# Machine-learning estimates

[ML-r²SCAN] La4NiO7 (C2/m), neutral oxygen monovacancy (VO), O-rich: energy of formation = 4.19 eV
[ML-r²SCAN] PbHoCuSe3 (Pnma): ΔE_f = -1.19 eV atom⁻¹
[ML-HSE06] SrSn(PO4)2 (C2/c), nitrogen-for-oxygen substitution (NO) (remark: further charges may be stable): (-/0) defect level above the top of the valence band = 2.64 eV
[ML-r²SCAN+rVV10] Fd-3m NdPt2(111) on F-43m GaAs(110) (remark: this method failed a lab check): W_sep = 2.05 J/m^2
[ML-r²SCAN] largely disordered Lu3W on amorphous HfSiO4 (remark: a learned potential made the glass): rigid work of separation = 3.84 J/m^2
[ML-r²SCAN+rVV10 with HSE06 band edges] bismuth selenide monolayer/copper(100) interface (remark: this method failed a lab check): φ_Bn = -0.80 eV
[ML-r²SCAN+U] Ca10Co2Fe3Mo5O30 (P-1): electron effective mass = 3.6 m_0
[ML-r²SCAN] Au9AlB8 (Cmcm): elastic shear modulus = 37.7 GPa
[ML-HSE06 + spin-orbit coupling] interface of Al0.5Ga0.5As0.6875Sb0.3125 with AlAs0.9375Sb0.0625, (110) orientation, at the in-plane lattice constant of InAs (remark: this method failed a lab check): conduction-band offset (AlAs0.9375Sb0.0625 minus Al0.5Ga0.5As0.6875Sb0.3125) = 0.16 eV
[ML-r²SCAN] CaPd2Au3 (P6/mmm): intraband plasma frequency = 5.22 eV
[ML-r²SCAN+rVV10 with HSE06 band edges] tin monoxide monolayer/indium(101) interface (remark: this method failed a lab check): φ_Bn = 1.57 eV
[ML-r²SCAN] Mg10Al15Zn28(310) surface (I-43m): work function Φ = 4.11 eV
[ML-r²SCAN+rVV10] Li2MgSnSe4(010) surface (Pc): VBM depth below vacuum = 6.26 eV
[an ML model of a dielectric-dependent hybrid + spin-orbit coupling] interface of β-Al1.5In0.25Ga0.25O3 with β-Al0.5In0.5GaO3, (−201) orientation, at the in-plane lattice constant of β-Ga2O3 (remark: this method failed a lab check): conduction-band offset (β-Al0.5In0.5GaO3 minus β-Al1.5In0.25Ga0.25O3) = -0.89 eV
[ML-r²SCAN+rVV10] YPt2(111)/barium stannate (100), coincidence cell 2 (remark: this method failed a lab check): W_sep = 3.57 J/m^2
[ML-r²SCAN] crystalline Zr3Ti on amorphous Al2O3 (remark: a learned potential made the glass): rigid work of separation = 4.11 J/m^2